Q: What does ML-r2SCAN and r2SCAN+rVV10 give for hexagonal FeNiLa3S7 [#173]?
A: The static dielectric constant ε0 is 17.

Q: What does ML-DFT (r2SCAN) give for the (111) surface of orthorhombic Zr2BaO5 [#55]?
A: The surface energy γ is 1.0 J m⁻².

Task: estimate the ML-DFT (r2SCAN) result for SrZnAsF [P4/nmm] (at 300 K).
Answer: lattice thermal conductivity without isotope scattering 4 W/(m K)

Q: What does ML-DFT (r2SCAN) give for Ta5Mg2Zn [I4/mmm]?
A: The shear modulus of elasticity is 51 GPa.

Task: estimate the ML model of a dielectric-dependent hybrid with spin–orbit coupling result for PbZr0.25Ge0.75O3/SrSnO3 on Y0.5Bi0.5ScO3(001) (remark: this method failed a lab check).
Answer: Ec(second layer) - Ec(first layer) 0.0 eV

Q: What does ML-r2SCAN+rVV10 with HSE06 band edges give for a trigonal CaMg2Sb2 (10-11)/orthorhombic Zn2SnO4 (100) [spinel (110)] heterostructure?
A: The Ev(film) - Ev(substrate) is 2.8 eV.

Task: estimate the ML-SCAN result for monoclinic Nb15O37 [#5].
Answer: ΔHf -2.9 eV atom⁻¹

Q: What does ML-DFT (r2SCAN) give for a-Ti–Ta–Ni (46 at.% Ti, 31 at.% Ta and 23 at.% Ni) (remark: a learned potential made the glass)?
A: The ρ is 9.6 g/cm³.

Q: What does ML-r2SCAN+rVV10 give for the cubic CsH (110)/orthorhombic Ir2Si (100) interface, fit 3 (remark: this method failed a lab check)?
A: The work of separation is 2.0 J m⁻².

Task: estimate the ML-r2SCAN+rVV10 with HSE06 band edges result for a cubic ScN (100)/cubic BaSnO3 (100) heterostructure.
Answer: Ev(film) - Ev(substrate) 2.3 eV

Task: estimate the ML-r2SCAN+rVV10 result for In3Sb2 [P-3m1].
Answer: estimated electronic band gap 0.0 eV

Task: estimate the ML-DFT (r2SCAN) result for a-Fe–Al–B (87 at.% Fe, 8 at.% Al and 5 at.% B) (remark: a learned potential made the glass).
Answer: formation energy per atom 0.1 eV atom⁻¹

Task: estimate the ML-r2SCAN with HSE06's shift result for melt-quenched amorphous Hf-Si-O-N (cation ratio Hf:Si = 86:14, N/(N+O) = 0.5) (remark: a learned potential made the glass; this method failed a lab check).
Answer: estimated Tauc gap energy ET 3.4 eV

Task: estimate the ML-DFT (r2SCAN) result for the (011) surface of triclinic Bi10SiF6 [#2].
Answer: surface energy γ 0.1 J m⁻²

Q: What does ML-r2SCAN+rVV10 give for amorphous Si72Al28 oxynitride with 38% N (remark: a learned potential made the glass)?
A: The Young modulus is 151 GPa.

Q: What does ML-DFT (r2SCAN) give for the a-SiO2/a-HfO2 interface with Ce–Zr oxide interlayer (cation ratio 75:25) (remark: a learned potential made the glass; this method failed a lab check; the HfO2 is largely crystalline)?
A: The threshold voltage shift ΔVth is -0.44 V.

Task: estimate the ML-hybrid DFT (HSE06) result for rhombohedral GaNb6ScP12O48 [#146].
Answer: clamped-ion dielectric permittivity ε(∞) 3.0

Task: estimate the ML-r2SCAN+rVV10 with HSE06 band edges result for bcc Ta (110)/rhombohedral BaGeF6 (11-20) (remark: this method failed a lab check).
Answer: Schottky barrier height for electrons 1.6 eV

Task: estimate the ML-r2SCAN+rVV10 result for melt-quenched amorphous SiBC (atomic ratio Si:B:C = 8:29:63, 2.527 g/cm3) (remark: a learned potential made the glass).
Answer: Young modulus 298 GPa

Task: estimate the ML-DFT (r2SCAN) result for In2AlN3 [Cmc21].
Answer: conduction-band effective mass 0.17 m_e

Task: estimate the ML-r2SCAN, quasi-harmonic to first order result for rhombohedral CrRh3O6 [#148].
Answer: mean linear thermal expansion coefficient at 300 K from r2SCAN 5 10⁻⁶/K

Q: What does ML-DFT (r2SCAN) give for tetragonal ThAl2Si6Au6 [#139]?
A: The electrical resistivity at 300 K is 31 μΩ·cm.

Task: estimate the ML-r2SCAN with HSE06 band edges result for a substitutional Pd impurity at the Zn site in ordered inverse spinel zinc orthostannate [#91] (remark: further charges may be stable).
Answer: (0/-) thermodynamic transition level above the valence band edge 3.5 eV

Q: What does ML-r2SCAN and r2SCAN+rVV10 give for tetragonal Mg2GeSe4 [#121]?
A: The static dielectric constant ε0 is 7.